Machine-learning estimates, not calculations

{"compound": "cubic indium oxide", "system": "Ge_In–Ni_In", "method": "surrogate HSE06", "remark": "shallow levels aren't counted", "(1+/0) charge transition level above the VBM [eV]": 0.96}
{"compound": "α-Al2O3", "space_group": "R-3c", "system": "B on Al's site next to Be on Al's site", "method": "estimated HSE06", "remark": "shallow levels aren't counted", "(1-/3-) charge transition level above the VBM [eV]": 7.69}
{"compound": "2H-tungsten diselenide", "system": "Mg_W–Hᵢ", "method": "estimated HSE06", "binding energy of the complex (neutral defects, isolated defects minus complex) [eV]": 1.73}
{"compound": "ZrSiO4", "space_group": "I41/amd", "system": "Ge on Zr's site next to Sr on Zr's site", "method": "ML-estimated HSE06", "binding energy of the complex ((Ge_Zr–Sr_Zr)′ formed from Ge_Zr× + Sr_Zr′, isolated defects minus complex) [eV]": 0.65}
{"compound": "c-silicon", "system": "Pd_Si–Mnᵢ", "method": "surrogate HSE06", "remark": "shallow levels aren't counted", "(0/1-) charge transition level above the VBM [eV]": 0.99}
{"compound": "4H-silicon carbide", "space_group": "P6₃mc, No. 186", "system": "Bi_Si–Li_Si", "method": "ML-predicted HSE06", "binding energy of the complex ((Bi_Si–Li_Si)′ formed from Bi_Si• + Li_Si′′, isolated defects minus complex) [eV]": 1.2}
{"compound": "zinc-blende ZnSe", "space_group": "F-43m", "system": "In on Zn's site next to Re on Zn's site", "method": "ML-predicted HSE06", "binding energy of the complex ((In_Zn–Re_Zn)•• formed from In_Zn• + Re_Zn•, isolated defects minus complex) [eV]": -0.19}
{"compound": "tetragonal strontium titanate", "system": "As_Sr–Cl_O", "method": "ML-predicted HSE06", "binding energy of the complex (neutral defects, isolated defects minus complex) [eV]": 1.11}
{"compound": "low quartz (silica)", "system": "As_O–Fᵢ", "method": "ML-predicted HSE06", "remark": "shallow levels aren't counted", "(4+/3+) charge transition level above the VBM [eV]": 0.16}
{"compound": "zinc blende cadmium telluride", "system": "Ptᵢ diffusion, +2 charge state", "method": "ML-predicted HSE06", "migration barrier [eV]": 0.74}
{"compound": "hexagonal lanthanum oxide", "system": "C_La–N_O", "method": "ML-HSE06", "remark": "shallow levels aren't counted", "(4-/6-) charge transition level above the VBM [eV]": 4.7}
{"compound": "monoclinic ZrO2", "space_group": "P21/c", "system": "Cd on Zr's site next to interstitial Cl", "method": "surrogate HSE06", "remark": "shallow levels aren't counted", "(1+/0) charge transition level above the VBM [eV]": 0.98}
{"compound": "HfO2", "space_group": "Pca21", "system": "Al on Hf's site next to Ca on Hf's site", "method": "ML-predicted HSE06", "binding energy of the complex (neutral defects, isolated defects minus complex) [eV]": 1.23}
{"compound": "β-Ga2O3", "space_group": "C2/m", "system": "C on O's site next to Ge on Ga's site", "method": "ML-estimated HSE06", "binding energy of the complex ((C_O–Ge_Ga)′ formed from C_O′′ + Ge_Ga•, isolated defects minus complex) [eV]": 1.61}
{"compound": "β-silicon nitride", "system": "Bᵢ diffusion, +3 charge state", "method": "estimated HSE06", "migration barrier [eV]": 0.66}
{"compound": "TiN", "space_group": "Fm-3m", "system": "Cu migration by the vacancy mechanism, rock-salt, on N's site, paired with a vacancy of N", "method": "ML-r²SCAN", "migration barrier [eV]": 3.31}
{"compound": "wurtzite GaN", "space_group": "P63mc", "system": "vacancy of N next to interstitial O", "method": "ML-predicted HSE06", "binding energy of the complex (neutral defects, isolated defects minus complex) [eV]": 2.75}
{"compound": "rock salt magnesium oxide", "system": "Ca_Mg–K_Mg", "method": "ML-HSE06", "remark": "shallow levels aren't counted", "(1+/0) charge transition level below the CBM [eV]": 5.97}
{"compound": "zinc blende gallium arsenide", "system": "In_Ga–Niᵢ", "method": "ML-HSE06", "remark": "shallow levels aren't counted", "(2+/1+) charge transition level above the VBM [eV]": 0.01}
{"compound": "ordered zinc blende Si₀.₅Ge₀.₅", "system": "Ruᵢ diffusion, +1 charge state", "method": "ML-r²SCAN", "migration barrier [eV]": 0.85}
{"compound": "argutite (germanium dioxide)", "system": "Na_Ge–Liᵢ", "method": "ML-HSE06", "binding energy of the complex (neutral defects, isolated defects minus complex) [eV]": 3.93}
{"compound": "CuAu-I ordered In₀.₅Ga₀.₅As", "space_group": "P-4m2, No. 115", "system": "v_Ga–Liᵢ, an ordered alloy", "method": "estimated HSE06", "binding energy of the complex (neutral defects, isolated defects minus complex) [eV]": 1.26}
{"compound": "ordered Hf₀.₅Zr₀.₅O₂", "space_group": "Pc, No. 7", "system": "Mg_Zr–Zn_Hf, an ordered alloy", "method": "surrogate HSE06", "binding energy of the complex ((Mg_Zr–Zn_Hf)′′ formed from Mg_Zr′ + Zn_Hf′, isolated defects minus complex) [eV]": 0.84}
{"compound": "α-tin monoxide", "space_group": "P4/nmm, No. 129", "system": "C_O–Zn_Sn", "method": "estimated HSE06", "remark": "shallow levels aren't counted", "(3+/2+) charge transition level above the VBM [eV]": 0.36}
{"compound": "alpha-beryllium oxide", "system": "Li_Be–Kᵢ", "method": "ML-HSE06", "binding energy of the complex (Fermi energy at the conduction band edge, isolated defects minus complex) [eV]": -0.11}
{"compound": "2H-tungsten disulfide", "space_group": "P6₃/mmc, No. 194", "system": "Ti_W–Fᵢ", "method": "ML-HSE06", "remark": "shallow levels aren't counted", "(2-/3-) charge transition level above the VBM [eV]": 1.21}
{"compound": "cubic Y2O3", "space_group": "Ia-3", "system": "interstitial Mn next to interstitial Ni", "method": "surrogate HSE06", "binding energy of the complex ((Mnᵢ–Niᵢ)× formed from Mnᵢ× + Niᵢ×, isolated defects minus complex) [eV]": 0.37}
{"compound": "cubic indium phosphide", "space_group": "F-43m, No. 216", "system": "Na_In–Fᵢ", "method": "surrogate HSE06", "binding energy of the complex ((Na_In–Fᵢ)′ formed from Na_In′′ + Fᵢ•, isolated defects minus complex) [eV]": 1.23}
{"compound": "diamond-cubic carbon", "system": "tungsten–vacancy pair moving on the carbon sublattice, -2 charge state", "method": "surrogate r²SCAN", "migration barrier [eV]": 7.41}
{"compound": "c-boron arsenide", "system": "Y_B–v_As", "method": "surrogate HSE06", "remark": "shallow levels aren't counted", "(0/1-) charge transition level above the VBM [eV]": 1.13}
{"compound": "2H-molybdenum disulfide", "space_group": "P6₃/mmc, No. 194", "system": "Ta_Mo–Beᵢ", "method": "estimated HSE06", "binding energy of the complex (neutral defects, isolated defects minus complex) [eV]": 1.64}